Read every value below as a machine-learned estimate of what the stated method would give, not as a calculation or measurement. Some random noise has been added.

The ML-predicted HSE06 number for the binding energy (energy released when two neutral defects form a neutral pair) of the Si_As substitutional defect and substitutional Sr on the Ga site side by side in InGaAs2 (P-4m2) is 0.04 eV.
Within the ML-predicted HSE06 approximation, the binding energy (energy released when two neutral defects form a neutral pair) for substitutional Pt on the W site paired with one Br atom in place of a host Se atom at nearest-neighbour distance in bulk 2H-WSe2 takes the value 2.0 eV.
With ML-predicted HSE06, the pair binding strength (energy by which the neutral pair lies below its separate neutral constituents) for one Ta atom in an interstitial position and a single Sc interstitial side by side in zinc-blende ZnSe is 1.3 eV.
In the case of one Ta atom in an interstitial position held at the dopant-decorated vacancy CV in silicon, the neutral-interstitial binding energy from ML-predicted HSE06 is 4.51 eV.
The short answer is that the ML-predicted r2SCAN interface segregation energy for the Pt_i defect at the Ge(111) face beneath a layer of Pd2Ge (remark: an idealized interface) is about -1.9 eV.
If you need the total cluster binding energy for the dopant-decorated vacancy NBi3V in silicon (remark: all defects neutral), ML-predicted HSE06 gives 7.88 eV.
The dopant segregation energy (positive if the dopant prefers the semiconductor interior to every interface site) that ML-predicted r2SCAN assigns to an interstitial S atom at the interface that SiGe(110) forms with VCoSi (remark: an idealized interface) is about -2.8 eV.
If ML-predicted r2SCAN is used for Sb on Si(111) with the S interstitial at the interface (remark: an idealized interface), the resulting bulk-to-interface segregation energy is -3.1 eV.
ML-predicted r2SCAN | a substitutional In atom at an interface site in the Ir2Si (Co2Si type)/Ge(001) stack (remark: an idealized interface) | interfacial dopant segregation energy | -0.7 eV
The relaxed work of separation (impurity left on the energetically preferred surface) for CuPd(110)/WO2(100) (tugarinovite structure) with 4.5 H atoms per square nanometre between film and substrate (remark: this method has passed no lab check, and failed one on pairs that react), according to ML-predicted r2SCAN+rVV10, is 1.6 J/m2.
Estimated total binding energy (neutral cluster relative to all its separate neutral parts, positive if bound) for a monovacancy with two Zn substituted in its first shell in germanium (ML-predicted HSE06): 2.5 eV.
Turning to the Mn_i defect in the first coordination shell of Ga on the Ge sublattice in Ge, the ML-predicted HSE06 neutral-state binding energy amounts to about 1.5 eV.
The ML-predicted HSE06 data give the complex binding energy (sum of the two neutral formation energies minus that of the neutral pair) for a pair of adjacent defects in Si (Fd-3m) comprising interstitial Pt and La occupying one Si site as 2.9 eV.
